Machine-learning estimates, not calculations

crystal; theory; remark; work of separation per unit area [J/m^2]
HfH2(112) [I4/mmm] on NdSb(100) [Fm-3m]; estimated r2SCAN+rVV10; -; 1.49
Cmcm TiSi2(010) on Cmcm TaB(111); estimated r2SCAN+rVV10; -; 4.51
Co2FeAl(110) [Fm-3m] on Y2BiO2(101) [I4/mmm]; estimated r2SCAN+rVV10; -; 1.6
Pd5B2(201) [C2/c] on SrMg2As2(0001) [P-3m1]; estimated r2SCAN+rVV10; this method failed a lab check: work of separation; 1.88
VTc(110) [Pm-3m] on AgBr(100) [Fm-3m]; estimated r2SCAN+rVV10; this method failed a lab check: work of separation; 1.72
I4/mcm Pt3Ge(101) on P63/mmc InGaO3(0001); estimated r2SCAN+rVV10; this method failed a lab check: work of separation; 1.26
La(100) [Fm-3m] on Gd2BiO2(103) [I4/mmm]; estimated r2SCAN+rVV10; -; 2.05
SrTiO3(100) [Pm-3m] on SrF2(110) [Fm-3m]; estimated r2SCAN+rVV10; -; 1.32
Pd3Sn(100) [Pm-3m] on KN3(112) [I4/mcm]; estimated r2SCAN+rVV10; this method failed a lab check: work of separation; 0.72
CuAu(001) [P4/mmm] on ZnSnAs2(100) [I-42d]; estimated r2SCAN+rVV10; this method failed a lab check: work of separation; 2.08
MoO2(101) [P42/mnm] on Cu(111) [Fm-3m]; estimated r2SCAN+rVV10; -; 1.75
MgPd(110) [Pm-3m] on Zr3GeO8(101) [I-42m]; estimated r2SCAN+rVV10; this method failed a lab check: work of separation; 2.06